Estimates for ideal, clean interfaces

Compound; Theory; Remark; Work of separation [J m⁻²]
LaNi₂ (111) deposited on ZnTe (111)A; ML-estimated r2SCAN+rVV10; this method failed a lab check: work of separation; 1.67
SiC (110) (F-43m) deposited on RuTe₂ (110); ML-estimated r2SCAN+rVV10; -; 1.81
ZrN (100) deposited on Bi (01-12); ML-estimated r2SCAN+rVV10; -; 1.29
LuS (100) deposited on tetragonal YSi₂ (001); ML-estimated r2SCAN+rVV10; -; 1.87
Be(0001) on Sr-ended SrZrO3(101) (orthorhombic perovskite structure); ML-estimated r2SCAN+rVV10; this method failed a lab check: a work of adhesion's change between two substrates; 0.97
BaNb₄O₆ (100) deposited on VN (100); ML-estimated r2SCAN+rVV10; -; 3.53
P21/c Pd7Se2(10-1) on Pm-3m YZn(100); ML-estimated r2SCAN+rVV10; -; 3.99
SiO₂ (100) (I-42d) deposited on SrZrN₂ (10-14); ML-estimated r2SCAN+rVV10; -; 1.79
CrB₄ (001) deposited on Ir (110); ML-estimated r2SCAN+rVV10; -; 4.87
YP (100) deposited on TaIr₃ (111); ML-estimated r2SCAN+rVV10; -; 2.64
V₃B₄ (112) deposited on Zr₂Ni (211); ML-estimated r2SCAN+rVV10; -; 4.43
CuPN₂ (101) deposited on RbCl (100); ML-estimated r2SCAN+rVV10; -; 0.82